Within ML-DFT-r2SCAN, Cs2NaZrOF5 [P21/c] is found to have a predicted band gap of 5.87 eV.

Within ML-DFT-r2SCAN, monoclinic Tc3La11Sr6O33 [#9] is found to have a static permittivity of 26.5.